Estimates from a network trained on simulations for materials that may not exist (not first-principles results).

1. PbRu3Cu4 (space group Pm-3m), Pb and Ru on each other's sites, charge: 0: ML-r2SCAN+rVV10 formation energy of a close antisite pair 0.90 eV
2. cubic RbAu(110) on top of cubic Y₂O₃(110): ML-r2SCAN+rVV10 with HSE06 band edges E_v(RbAu) - E_v(Y₂O₃) 2.73 eV
3. HgInSeI (space group P3m1): ML-r2SCAN+rVV10 electron band mass 0.147 mₑ
4. Fr₃Bi₃Mo₆S₂₂ (space group P3m1): ML-r2SCAN+rVV10 hole effective mass m_p* 5.1 mₑ